ML-r2SCAN+rVV10 gives MgCd2Br6 [C2/m] an electron effective mass for density of states calculations of 0.34 m_e.
ML-r2SCAN+rVV10 gives tetragonal BaSr$_{3}$Cl$_{8}$ [#139] an electron effective mass for density of states calculations of 1.07 m_e.
ML-r2SCAN+rVV10 gives tetragonal Cs$_{2}$TiBr$_{5}$Cl [#107] an electron effective mass for density of states calculations of 4.8 m_e.
ML-DFT (r2SCAN) gives KGe2O3N [I-4] an electron effective mass for density of states calculations of 0.39 m_e.
ML-DFT (r2SCAN) gives triclinic Ba$_{3}$TcAg$_{4}$F$_{14}$ [#1] an electron effective mass for density of states calculations of 2.40 m_e.
ML-r2SCAN+U predicts that tetragonal AlTi$_{15}$O$_{32}$ [#119] has an electron effective mass for density of states calculations of 3.9 m_e.
ML-r2SCAN+rVV10 gives rhombohedral Mg$_{5}$CuBr$_{3}$Cl$_{9}$ [#160] an electron effective mass for density of states calculations of 5.9 m_e.
ML-r2SCAN+U gives orthorhombic KSb$_{3}$VCl$_{11}$ [#62] an electron effective mass for density of states calculations of 6.6 m_e.
ML-r2SCAN+U predicts that trigonal Na$_{3}$Mo(VO$_{4}$)$_{2}$ [#164] has an electron effective mass for density of states calculations of 5.0 m_e.
ML-DFT (r2SCAN) gives monoclinic BeAsSe [#14] an electron effective mass for density of states calculations of 1.16 m_e.
ML-DFT (r2SCAN) gives triclinic CsRb$_{2}$Ce$_{2}$Tl$_{2}$F$_{14}$ [#2] an electron effective mass for density of states calculations of 25.4 m_e.
ML-DFT (r2SCAN) gives Rb2Al2S3F2 [P1] an electron effective mass for density of states calculations of 0.44 m_e.
ML-r2SCAN+rVV10 predicts that C13H9ClAl2O2S [P-1] has an electron effective mass for density of states calculations of 7.0 m_e.
ML-DFT (r2SCAN) predicts that tetragonal RbLiSeO$_{4}$ [#82] has an electron effective mass for density of states calculations of 0.60 m_e.
ML-r2SCAN+U predicts that tetragonal Mg$_{4}$BiO$_{5}$ [#87] has an electron effective mass for density of states calculations of 1.17 m_e.
ML-DFT (r2SCAN) gives orthorhombic YSb$_{3}$O$_{9}$ [#63] an electron effective mass for density of states calculations of 0.37 m_e.
ML-r2SCAN+rVV10 predicts that tetragonal Rb$_{2}$TeI$_{2}$Br$_{4}$ [#87] has an electron effective mass for density of states calculations of 1.03 m_e.
ML-r2SCAN+rVV10 predicts that monoclinic CH$_{8}$BLiN$_{2}$O [#15] has an electron effective mass for density of states calculations of 2.14 m_e.
ML-r2SCAN+rVV10 predicts that Cs3La2AcSe6 [C2/m] has an electron effective mass for density of states calculations of 1.20 m_e.
ML-r2SCAN+rVV10 gives orthorhombic KH$_{2}$SI [#51] an electron effective mass for density of states calculations of 0.43 m_e.
ML-r2SCAN+rVV10 gives monoclinic C$_{5}$Cs$_{5}$AgO$_{4}$ [#15] an electron effective mass for density of states calculations of 1.82 m_e.
ML-r2SCAN+rVV10 gives Cs2SeBr6 [P4/mnc] an electron effective mass for density of states calculations of 1.10 m_e.
ML-r2SCAN+rVV10 gives triclinic AtH$_{12}$C$_{11}$SO$_{2}$ [#2] an electron effective mass for density of states calculations of 5.8 m_e.
ML-r2SCAN+rVV10 gives monoclinic C$_{18}$F$_{24}$Br$_{4}$I$_{2}$Se$_{8}$ [#12] an electron effective mass for density of states calculations of 4.4 m_e.
ML-DFT (r2SCAN) predicts that K3WH8 [I-42m] has an electron effective mass for density of states calculations of 3.0 m_e.
ML-DFT (r2SCAN) predicts that Rb3MoN3 [Cmcm] has an electron effective mass for density of states calculations of 0.95 m_e.
ML-r2SCAN+rVV10 gives orthorhombic HfBrI$_{3}$ [#63] an electron effective mass for density of states calculations of 2.8 m_e.
ML-r2SCAN+rVV10 gives Sr(ClO2)2 [Ccce] an electron effective mass for density of states calculations of 1.16 m_e.
ML-DFT (r2SCAN) gives tetragonal MgRu$_{2}$O$_{6}$ [#136] an electron effective mass for density of states calculations of 2.44 m_e.
ML-DFT (r2SCAN) predicts that hexagonal Nb$_{2}$In$_{3}$Ga$_{3}$O$_{14}$ [#194] has an electron effective mass for density of states calculations of 0.42 m_e.
ML-DFT (r2SCAN) predicts that orthorhombic Cs$_{15}$Ir$_{2}$Ru$_{3}$F$_{35}$ [#73] has an electron effective mass for density of states calculations of 19.0 m_e.
ML-r2SCAN+rVV10 gives Ga12H14Br2CuN2 [P21/c] an electron effective mass for density of states calculations of 2.58 m_e.